crystal & theory & remark & electron barrier from the first layer into the second [eV] \\
\hline
In0.3125Ga0.6875As0.6875P0.3125/In0.75Al0.25P on AlP(001) & ML-HSE06 with spin–orbit coupling & this method failed a lab check & 0.00 \\
Al$_{0.5625}$In$_{0.4375}$As/MgS$_{0.4375}$Se$_{0.1875}$Te$_{0.375}$ heterojunction on InP(110) & ML-HSE06 with spin–orbit coupling & this method failed a lab check & 0.51 \\
AlP$_{0.8125}$As$_{0.1875}$/silicon heterojunction on Si$_{0.75}$Ge$_{0.25}$(110) & ML-HSE06 with spin–orbit coupling & this method failed a lab check & -0.07 \\
Al$_{0.1875}$In$_{0.8125}$As/Ga$_{0.25}$Al$_{0.75}$Sb heterojunction on Cd$_{0.125}$Mg$_{0.875}$Se(110) & ML-HSE06 with spin–orbit coupling & this method failed a lab check & 0.82 \\
CdSe0.75Te0.25/GaAs on InP(001) & ML-HSE06 with spin–orbit coupling & this method failed a lab check & 0.16 \\
AlSb$_{0.5}$As$_{0.5}$/In$_{0.9375}$Al$_{0.0625}$As$_{0.875}$Sb$_{0.125}$ heterojunction on GaSb(001) & ML-HSE06 with spin–orbit coupling & this method failed a lab check & -0.98 \\
Hg$_{0.0625}$Zn$_{0.9375}$S$_{0.875}$Se$_{0.125}$/zinc sulfide heterojunction on ZnS(001) & ML-HSE06 with spin–orbit coupling & this method failed a lab check & 0.26 \\
Ge$_{0.25}$Si$_{0.75}$/Ge$_{0.03125}$Si$_{0.96875}$ heterojunction on Si$_{0.5}$Ge$_{0.5}$(001) & ML-HSE06 with spin–orbit coupling & this method failed a lab check & -0.19 \\
GaP0.625Sb0.375/In0.125Ga0.875As on Ge(110) & ML-HSE06 with spin–orbit coupling & this method failed a lab check & -0.40 \\
Cd$_{0.6875}$Zn$_{0.3125}$Se/CdTe$_{0.3125}$S$_{0.6875}$ heterojunction on GaSb(110) & ML-HSE06 with spin–orbit coupling & this method failed a lab check & 0.07 \\
Ga$_{0.25}$In$_{0.75}$Sb/InSb$_{0.5}$P$_{0.5}$ heterojunction on InAs(001) & ML-HSE06 with spin–orbit coupling & this method failed a lab check & -0.23 \\
In$_{0.625}$Ga$_{0.375}$As$_{0.9375}$P$_{0.0625}$/Al$_{0.3125}$Ga$_{0.6875}$As$_{0.625}$Sb$_{0.375}$ heterojunction on InP(001) & ML-HSE06 with spin–orbit coupling & this method failed a lab check & 0.70 \\
AlAs0.6875Sb0.3125/CdS0.625Se0.375 on InP(001) & ML-HSE06 with spin–orbit coupling & this method failed a lab check & -0.94 \\
InP$_{0.8125}$As$_{0.1875}$/Al$_{0.375}$In$_{0.625}$P heterojunction on InP(001) & ML-HSE06 with spin–orbit coupling & this method failed a lab check & 0.58 \\
Ga$_{0.125}$In$_{0.875}$As/Al$_{0.3125}$In$_{0.6875}$As heterojunction on InAs(110) & ML-HSE06 with spin–orbit coupling & this method failed a lab check & 0.33 \\
Ga$_{0.6875}$In$_{0.3125}$As/InSb$_{0.1875}$As$_{0.8125}$ heterojunction on InP(110) & ML-HSE06 with spin–orbit coupling & this method failed a lab check & 0.01 \\